# ML estimates for real and hypothetical materials

According to ML-r²SCAN, Ra2SrCu2Se4O15 (space group Pmn21) has an elastic shear modulus of 21.7 GPa.
According to ML-r²SCAN, Nb3Ba on amorphous Al2O3, with 4.5 O/nm² at the interface (remark: a learned potential made the glass) has an unrelaxed W_sep of 2.07 J/m2.
At the ML-r²SCAN+rVV10 level, a neutral O vacancy in Cd2OS (space group P-4m2) (O-rich) shows a defect formation enthalpy ΔHf of 2.72 eV.
At the ML-r²SCAN+U and HSE06 level, PbMnGeO4 (space group Pnma) shows an εs of 15.6.